Estimates from a network trained on simulations for known or invented materials:

Formula	Theory	Remark	Electron injection barrier [eV]
cubic PrH₂(111)/rhombohedral Sr₂NI(0001) interface	ML-r2SCAN+rVV10 with HSE06 band edges	this method failed a lab check; 4f levels left out	0.34
Fm-3m Th(110) on F-43m ZnTe(110)	ML-r2SCAN+rVV10 with HSE06 band edges	this method failed a lab check	0.91
B1 ThSe(100)/monoclinic Al₂Ge₂O₇(110) interface	ML-r2SCAN+rVV10 with HSE06 band edges	this method failed a lab check	0.80
tetragonal Hf₅Te₄(100)/wolframite-type ZnWO₄(110) interface	ML-r2SCAN+rVV10 with HSE06 band edges	this method failed a lab check	0.27
hexagonal TaSi₂(101̄0)/chalcopyrite MgGeAs₂(110) interface, fit 2	ML-r2SCAN+rVV10 with HSE06 band edges	this method failed a lab check	0.81
CsCl-type YAg(110)/hexagonal BeO(101̄0) interface, fit 3	ML-r2SCAN+rVV10 with HSE06 band edges	this method failed a lab check	4.31
P6/mmm HfB2(0001) on F-43m ZnS(110)	ML-r2SCAN+rVV10 with HSE06 band edges	this method failed a lab check	0.73
cubic VH₂(111)/cubic In₂O₃(100) interface	ML-r2SCAN+rVV10 with HSE06 band edges	this method failed a lab check	-0.19
tetragonal CrO₂(100)/tetragonal AgYTe₂(001) interface	ML-r2SCAN+rVV10 with HSE06 band edges	this method failed a lab check	1.43
P4/mmm TiAlN2(001) [rock salt (100)] on P-421m BaS3(100)	ML-r2SCAN+rVV10 with HSE06 band edges	this method failed a lab check	0.83
cubic LaSb(100)/monoclinic In₆S₇(101) interface	ML-r2SCAN+rVV10 with HSE06 band edges	this method failed a lab check	0.19
hexagonal Cr₂AlC(101̄0)/cubic HfO₂(111) interface	ML-r2SCAN+rVV10 with HSE06 band edges	this method failed a lab check	1.40
trigonal PtSe₂(0001)/rhombohedral Al₂O₃(011̄2) interface, fit 2	ML-r2SCAN+rVV10 with HSE06 band edges	this method failed a lab check	4.97
hexagonal MoP(101̄0)/orthorhombic Sc₂S₃(001) interface	ML-r2SCAN+rVV10 with HSE06 band edges	this method failed a lab check	0.46
cubic YB₆(110)/rhombohedral Bi₂Te₃(0001) interface	ML-r2SCAN+rVV10 with HSE06 band edges	this method failed a lab check	-0.76
rock-salt NbN(100)/cubic Y₃Al₅O₁₂(100) interface	ML-r2SCAN+rVV10 with HSE06 band edges	this method failed a lab check	1.63
Pm-3m RuAl(111) on Ia-3 AgSbF6(110)	ML-r2SCAN+rVV10 with HSE06 band edges	this method failed a lab check	0.70
face-centered cubic Al(111)/polar orthorhombic ZrO₂(100) interface	ML-r2SCAN+rVV10 with HSE06 band edges	this method failed a lab check	1.02
monoclinic CuAl(001)/tetragonal CdZnTe₂(001) [zincblende (100)] interface	ML-r2SCAN+rVV10 with HSE06 band edges	this method failed a lab check	0.76
trigonal TiTe₂(0001)/orthorhombic LiB₃O₅(100) interface	ML-r2SCAN+rVV10 with HSE06 band edges	this method failed a lab check	4.14
R-3m PdCoO2(01-12) on P42/mnm TiO2(100), fit 3	ML-r2SCAN+rVV10 with HSE06 band edges	this method failed a lab check	0.60
face-centered cubic Al(111)/tetragonal InGaAs₂(100) [zincblende (110)] interface	ML-r2SCAN+rVV10 with HSE06 band edges	this method failed a lab check	0.02
hexagonal MgB₂(101̄1)/cubic Y₂Ti₂O₇(100) interface	ML-r2SCAN+rVV10 with HSE06 band edges	this method failed a lab check	0.52
P6222 NbSi2(10-10) on Pmc21 ScAlN2(110) [wurtzite (10-10)], fit 2	ML-r2SCAN+rVV10 with HSE06 band edges	this method failed a lab check	1.49